Compound  Space group  Case  Method  Remark  Result
Sn₂MgCa₄N₆  Fddd  vacant Sn site (VSn)  ML-r2SCAN with HSE06 band edges  further charges may be stable  ε(1+/0) − Ev 1.43 eV
(010) RbOCN surface  Pbcm  -  ML-r2SCAN+rVV10  -  ionisation energy 5.46 eV
amorphous germanium-silicon-tellurium (28 at.% Ge, 16 at.% Si and 56 at.% Te)  -  -  ML-r2SCAN+D3  a learned potential made the glass  predicted E_gap (excl. tail states) 1.09 eV
AlCuO₂  R3̄m  Mg substitutional on Cu (MgCu), in the growth that favours it most  ML-r2SCAN with HSE06 band edges  further charges may be stable  ΔHf (EF = E_VBM + Eg/2) 3.07 eV
In₅RhCa  P4/mmm  -  ML-DFT (r2SCAN)  -  predicted band gap 0.00 eV
InSb₀.₃₁₂₅P₀.₆₈₇₅/AlSb₀.₅As₀.₅ on a (001) InP substrate  -  -  ML-HSE06 with spin–orbit coupling  this method failed a lab check  CBO (second layer − the first layer) 0.65 eV
ZrO₂  Pca2₁  neutral vacant Zr site (VZr), Zr-rich  ML-DFT (r2SCAN)  -  defect formation energy 15.54 eV
Fm-3m Pt(100) on P63/mmc TiSe(10-10)  -  -  ML-r2SCAN+rVV10  this method failed a lab check  separation work 3.34 J m⁻²
(210) In₃SbSe₃ surface  Pm  -  ML-r2SCAN+rVV10  -  surface formation energy 0.47 J m⁻²
PbBi2Te4  R-3m  (0001) surface  ML-DFT (r2SCAN)  -  surface formation energy 0.06 J m⁻²
ScNaO₂  P4₁2₁2  interchange of one Sc atom and one Na atom, charge: 0  ML-r2SCAN+U  -  energy cost of swapping two nearby atoms 1.33 eV
amorphous SiO₂/HfO₂ gate stack with 75% W–25% V oxide dipole layer  -  -  ML-DFT (r2SCAN)  a learned potential made the glass; this method failed a lab check; the HfO2 is largely crystalline  threshold voltage shift ΔVth -0.213 V
In0.1875Ga0.8125As0.1875P0.8125/In0.375Al0.625As on GaAs0.8125Sb0.1875(001)  -  -  ML-HSE06 with spin–orbit coupling  this method failed a lab check  CBO (second layer − the first layer) 0.15 eV
Cr₂CdS₄  Fd3̄m  -  ML-r2SCAN and HSE06  -  high-frequency relative permittivity 7.27
Ba4TiN4  P1  (010) surface  ML-r2SCAN+U  -  surface formation energy 0.48 J m⁻²
Sb₃Nb/a-Al₂O₃ gate stack  -  -  ML-DFT (r2SCAN)  a learned potential made the glass; this method failed a lab check  eWF 4.70 eV
SrHf₂Rh₂OSnBiTe  Imm2  -  ML-hybrid DFT (HSE06)  -  predicted band gap 0.00 eV
amorphous tin-germanium-tellurium-selenium (8 at.% Sn, 12 at.% Ge, 44 at.% Te and 36 at.% Se)  -  -  ML-r2SCAN with HSE06's shift  a learned potential made the glass; this method failed a lab check  predicted band gap energy by the Tauc method 0.78 eV
PdMn₃N  Pm3̄m  -  ML-DFT-PBEsol  -  intrinsic resistivity at 300 K 68 micro-ohm cm
W₆Os₅Fe₅Ta₄Ba₅  I4̄m2  -  ML-DFT (r2SCAN)  -  shear modulus 32.1 GPa
a-Nb₂₆.₇Ba₃.₃O₇₀  -  -  ML-r2SCAN+rVV10  a learned potential made the glass  density 4.40 g/cm³
Ga₄VLi₃Sr₆O₁₆  P1  -  ML-DFT (r2SCAN)  -  E_f -2.62 eV per atom
interface between a-Er₀.₇Al₀.₃O₀.₉₁N₀.₃₉ and GaN  -  -  ML-r2SCAN with hybrid band edges  a learned potential made the glass; this method failed a lab check; 4f levels left out  CBO (insulator − the semiconductor) 1.18 eV
(110) ordered ScGa₀.₅Al₀.₅ surface  Fm3̄m  -  ML-RPBE  -  energy of sulfur adsorption with the revised Perdew–Burke–Ernzerhof (RPBE) functional -2.80 eV